Within ML-r2SCAN+U and HSE06, MoSnGaO6 (P4_2nm, tetragonal) is found to have a largest shear piezoelectric modulus d of 1.65 pC/N.
SnPtBaB (P4/nmm, tetragonal) was studied in ML-r2SCAN+rVV10, where its atomization energy per atom with SOC equals 4.89 eV atom⁻¹.
Within ML-r2SCAN, LaNi3Al4 (P4/mmm) is found to have a root-mean-square Fermi velocity of 5.47 ×10⁵ m/s.
CH3BH3 (Cmc2_1, orthorhombic) was studied in ML-r2SCAN+rVV10, where its hole mass parallel to the c-axis equals 3.2 m₀.
LiGaSe2 (I-42d) was studied in ML-r2SCAN + spin-orbit coupling, where its conduction-band spin splitting Δc equals 0.0 meV.
Within ML-r2SCAN, Sn2ReTi5 (Pc, monoclinic) is found to have a hyperbolic spectral bandwidth Δ(ħω) of 0.000 eV.
CrRbSe2 (R3m, rhombohedral) (at T = 300 K) was studied in ML-r2SCAN, where its median lifetime of heat-carrying phonons equals 8.8 ps.
Within ML-r2SCAN, Ir2InSiB (I4mm, tetragonal) is found to have a longitudinal wave speed cL of 4.87 km s⁻¹.